A fitted model's guesses for known or invented materials (not calculations).

crystal	symmetry	case	functional	remark	result
RbSeH·H2O	Cmc2_1	-	ML-r2SCAN+rVV10	-	CBM effective mass 0.38 m0
Cu-Zr-Hf glass (26 at.% Zr and 3 at.% Hf, balance Cu)	-	-	ML-DFT-r2SCAN	a learned potential made the glass; the modulus is about 15% above a fully relaxed glass's	tensile modulus 90 GPa
Al2Os2TiZr	P3m1	-	ML-DFT-r2SCAN	-	shear modulus G 94 GPa
EuScO3	Pnma	-	ML-DFT-r2SCAN	-	r2SCAN electronic dielectric constant 4.98
Ti3AlC2–BeTe (001) interface	-	-	ML-DFT-r2SCAN	-	energy per unit interface area -0.64 J m⁻²
RuSb6Y3(101)	P1	-	ML-DFT-r2SCAN	-	workfunction 4.33 eV
ScSiNb2C3N	R3m	(10-11) surface	ML-RPBE	-	adsorption energy of atomic oxygen at the GGA-RPBE level -1.15 eV
HfC (100)/BaZnOS (010)	-	-	ML-r2SCAN+rVV10	this method failed a lab check	work of separation 0.59 J m⁻²
B6H(001)	P4bm	-	ML-DFT-r2SCAN	-	ionisation energy 4.94 eV
Nb5PtC2	I4/mcm	(001) surface	ML-DFT-r2SCAN	-	workfunction 4.38 eV
F6HfNi	Fm-3m	-	ML-r2SCAN+U and HSE06	-	total (electronic + ionic) dielectric constant 5.01
As2Sr4Te	I-42d	-	ML-DFT-HSE06	-	estimated energy band gap 2.14 eV
Ta4AlC3 (0001) on a Rb2O (111) substrate	-	-	ML-r2SCAN+rVV10 with HSE06 band edges	this method failed a lab check	Φ_Bn 2.05 eV
Br25Eu4Li5Pb6(310)	I4_1/a	from the bulk band edges	ML-DFT-HSE06	-	ionisation energy 5.66 eV
amorphous B63H27N10 at 2.161 g/cm³	-	-	ML-r2SCAN+rVV10	a learned potential made the glass	tensile modulus 254 GPa
β-(AlxGa1−x)2O3 (x = 0.25)/β-(AlxGa1−x)2O3 (x = 0.625) heterojunction on β-In0.25Ga1.75O3(010)	-	-	an ML model of a dielectric-dependent hybrid+SOC	this method failed a lab check	CBO (β-Al1.25Ga0.75O3 − β-Al0.5Ga1.5O3) 0.78 eV